Sr₃SbP [Pnma, orthorhombic] by ML-r2SCAN+rVV10 → volume per atom 35.7 A^3/atom
Y₂PtIn₉ [P4/mmm, tetragonal] by ML-DFT (r2SCAN) → ε2^inter(0.5 eV) 93